{"formula": "dysprosium orthoarsenate", "sg": "I4₁/amd", "xc": "ML-r²SCAN", "ionic dielectric constant": 5.9}
{"formula": "Sn₂ZrO₆", "sg": "C2/c", "xc": "ML-r²SCAN", "ionic dielectric constant": 11.4}
{"formula": "Sr3Ga2N4", "sg": "P21/c", "xc": "ML-r²SCAN", "ionic dielectric constant": 12.0}
{"formula": "magnesium zirconium trioxide", "sg": "R3̄", "xc": "ML-r²SCAN", "ionic dielectric constant": 11.7}
{"formula": "dysprosium(III) tungstate", "sg": "C2/c", "xc": "ML-r²SCAN", "ionic dielectric constant": 7.3}
{"formula": "Sr₃Al₃Si₂SbO₁₄", "sg": "P321", "xc": "ML-r²SCAN", "ionic dielectric constant": 6.6}
{"formula": "InYAs2", "sg": "I-42d", "xc": "ML-r²SCAN", "ionic dielectric constant": 5.2}
{"formula": "BaCrAs₂O₇", "sg": "P1̄", "xc": "ML-r²SCAN+U and HSE06", "ionic dielectric constant": 6.4}
{"formula": "NbV₅S₈", "sg": "Cm", "xc": "ML-r²SCAN and HSE06", "ionic dielectric constant": 4.60}
{"formula": "CrSiSnMo₃O₁₁", "sg": "P2₁/c", "xc": "ML-r²SCAN+U and HSE06", "ionic dielectric constant": 10.1}
{"formula": "lead tetragermanate", "sg": "C2", "xc": "ML-r²SCAN", "ionic dielectric constant": 12.5}
{"formula": "Zn₄BeO₅", "sg": "Cmc2₁", "xc": "ML-r²SCAN", "ionic dielectric constant": 4.8}
{"formula": "Ag₃SbPSe₄", "sg": "P1̄", "xc": "ML-r²SCAN", "ionic dielectric constant": 6.9}
{"formula": "Ba₂CaAl₂P₄", "sg": "C2/m", "xc": "ML-r²SCAN and r²SCAN+rVV10", "ionic dielectric constant": 8.2}
{"formula": "Ca₂CdTe₃", "sg": "Pnma", "xc": "ML-r²SCAN", "ionic dielectric constant": 8.5}
{"formula": "Rb2NaNpS4", "sg": "P2/m", "xc": "ML-r²SCAN and r²SCAN+rVV10", "ionic dielectric constant": 5.0}
{"formula": "ordered Sr₀.₅Ca₀.₅S₃", "sg": "C2", "xc": "ML-r²SCAN and r²SCAN+rVV10", "ionic dielectric constant": 5.1}
{"formula": "Hg₂In₂O₅", "sg": "C2/m", "xc": "ML-r²SCAN", "ionic dielectric constant": 6.1}
{"formula": "YI3", "sg": "R-3c", "xc": "ML-r²SCAN", "ionic dielectric constant": 3.11}
{"formula": "MgV₆O₁₆", "sg": "P2/m", "xc": "ML-r²SCAN+U and HSE06", "ionic dielectric constant": 21.6}
{"formula": "chromium silicon tritelluride", "sg": "R3̄", "xc": "ML-r²SCAN+rVV10 and PBEsol+U", "ionic dielectric constant": 1.31}
{"formula": "Fr₂Li₃Cl₅", "sg": "C2/m", "xc": "ML-r²SCAN and r²SCAN+rVV10", "ionic dielectric constant": 4.7}
{"formula": "Rh₃InS₆", "sg": "R3", "xc": "ML-r²SCAN", "ionic dielectric constant": 3.03}
{"formula": "SrY₂Te₄", "sg": "P2/m", "xc": "ML-r²SCAN", "ionic dielectric constant": 7.0}
{"formula": "C₈H₅NO₂", "sg": "P1̄", "xc": "ML-r²SCAN", "ionic dielectric constant": 1.09}
{"formula": "MgZrCu₂PtO₇", "sg": "P2₁", "xc": "ML-r²SCAN", "ionic dielectric constant": 8.6}
{"formula": "CdBeS2", "sg": "Pmc21", "xc": "ML-r²SCAN", "ionic dielectric constant": 3.41}
{"formula": "CaMgIrH4", "sg": "P213", "xc": "ML-r²SCAN", "ionic dielectric constant": 10.8}
{"formula": "YTeO₃(ClO₃)", "sg": "Cmce", "xc": "ML-r²SCAN and r²SCAN+rVV10", "ionic dielectric constant": 6.1}
{"formula": "LaAlO3", "sg": "Cmcm", "xc": "ML-r²SCAN", "ionic dielectric constant": 9.5}
{"formula": "lanthanum(III) oxide", "sg": "P3̄m1", "xc": "ML-r²SCAN", "ionic dielectric constant": 20.4}
{"formula": "Cs₂ZnFe(CN)₆", "sg": "Fm3̄m", "xc": "ML-r²SCAN", "ionic dielectric constant": 4.45}